Neural-network predictions for real and hypothetical materials (not first-principles results).

ML-r²SCAN+rVV10 run on amorphous titanium-tellurium-selenium (48 at.% Ti, 10 at.% Te and 42 at.% Se) (remark: a learned potential made the glass) finished: formation energy = -0.90 eV per atom
ML-r²SCAN+rVV10 run on amorphous W16.8Al11.3B4.2O56.2N11.5 (remark: a learned potential made the glass) finished: formation energy = -2.26 eV per atom
ML-r²SCAN+rVV10 run on amorphous magnesium-arsenic-selenium (45 at.% Mg, 11 at.% As and 44 at.% Se) (remark: a learned potential made the glass) finished: formation energy = -1.10 eV per atom
ML-r²SCAN+rVV10 run on amorphous Si79B21 oxynitride with 47% N (remark: a learned potential made the glass) finished: formation energy = -1.90 eV per atom
ML-r²SCAN+rVV10 run on amorphous Si17.7Ta7.4Zr7.1O67.9 (remark: a learned potential made the glass) finished: formation energy = -3.10 eV per atom
ML-r²SCAN+rVV10 run on amorphous B0.568C0.432:H (5 at.% H, mass density 2.531 g cm⁻³) (remark: a learned potential made the glass) finished: formation energy = 0.35 eV per atom
ML-r²SCAN+rVV10 run on amorphous Hf88Si8Al4 oxide (remark: a learned potential made the glass) finished: formation energy = -3.65 eV per atom
ML-r²SCAN+rVV10 run on amorphous germanium-selenium (3 at.% Ge and 97 at.% Se) (remark: a learned potential made the glass) finished: formation energy = 0.07 eV per atom
ML-r²SCAN+rVV10 run on amorphous antimony-phosphorus-sulfur (8 at.% Sb, 10 at.% P and 82 at.% S) (remark: a learned potential made the glass) finished: formation energy = -0.04 eV per atom
ML-r²SCAN+rVV10 run on amorphous Hf22.2Sc15.4O51.7N10.6 (remark: a learned potential made the glass) finished: formation energy = -3.39 eV per atom
ML-r²SCAN+rVV10 run on amorphous Si16Ti10.1Y8.7O65.2 (remark: a learned potential made the glass) finished: formation energy = -3.30 eV per atom
ML-r²SCAN+rVV10 run on amorphous barium-silicon-nitrogen-hydrogen (64 at.% Ba, 15 at.% Si, 9 at.% N and 12 at.% H, mass density 2.358 g cm⁻³) (remark: a learned potential made the glass) finished: formation energy = -0.39 eV per atom
ML-r²SCAN+rVV10 run on amorphous Nb15.4Al14.7La1.7Si1.7O66.5 (remark: a learned potential made the glass) finished: formation energy = -3.04 eV per atom
ML-r²SCAN+rVV10 run on amorphous bismuth-silicon-antimony-sulfur (50 at.% Bi, 11 at.% Si, 8 at.% Sb and 31 at.% S) (remark: a learned potential made the glass) finished: formation energy = -0.20 eV per atom
ML-r²SCAN+rVV10 run on amorphous B26.4Ta9.7O63.9 (remark: a learned potential made the glass) finished: formation energy = -2.66 eV per atom
ML-r²SCAN run on copper-gallium-boron glass (70 at.% Cu, 18 at.% Ga and 12 at.% B) (remark: a learned potential made the glass) finished: formation energy = 0.06 eV per atom